Rough figures, taken from calculations and perturbed at random.

For a pair made of Ba at the Hf position and an interstitial Cu atom in monoclinic HfO2, approximate PBE0 gives the binding energy (positive if they attract) (Ba_Hf(-2) + Cu_i(+2) → Ba_Hf–Cu_i(0)) as 0.43 eV.
The activation energy of diffusion obtained with approximate DFT-r2SCAN for Mo migration by the vacancy mechanism in Rh (Fm-3m, fcc, on Rh's site, paired with a vacancy of Rh) is about 4.26 eV.
Using approximate DFT-HSE06, we find that the transition level above valence band (+5/+3) for a pair made of Ca at the Zr position and N at the O position in monoclinic ZrO2 (remark: Ca_Zr–N_O(+5) may not be converged) is 0.2 eV.
In the case of C in place of Si at the interface of GaP on Si(001) (1.69×10¹⁴ per cm²), the energy relative to the main interface site (in place of Si, in the third atomic layer of Si) from approximate DFT-r2SCAN is about 0.5 eV.
